1. junction between BaTi0.75Sn0.25O3 and Sr0.5Ba0.5TiO3 grown on K0.5Na0.5TaO3(001): an ML model of a dielectric-dependent hybrid + spin-orbit coupling (remark: this method failed a lab check) barrier height for holes going from the first layer to the second layer -0.34 eV
2. K2Ni3Se4 (Fmmm): ML-r2SCAN+rVV10 (remark: without LO-TO splitting) ω_max(Γ) 296 1/cm
3. C2Sc2TaZn2 (P6_3/mmc), (0001) face: an ML model of the study of adsorption in HSE06+D4 (starting from r2SCAN's structures) HSE06+D4 adsorption energy of hydrogen -0.65 eV
4. Al2CaIr10 (Fmmm), (133) face: ML-DFT (r2SCAN) work function φ 4.72 eV